According to ML-DFT (r2SCAN), Cu₂CTe₃ [P2₁/m, monoclinic] has a bare intraband plasma frequency ħω_p of 2.83 eV.
According to ML-DFT (r2SCAN), MnNb6C2 [C2/m] has a bare intraband plasma frequency ħω_p of 2.91 eV.
At the ML-DFT (r2SCAN) level, Sc₅HfN₆ [C2/m, monoclinic] shows a bare intraband plasma frequency ħω_p of 4.40 eV.
At the ML-DFT (r2SCAN) level, La₂Sc₁₀Ga₇PtRh [Pmm2, orthorhombic] shows a bare intraband plasma frequency ħω_p of 1.97 eV.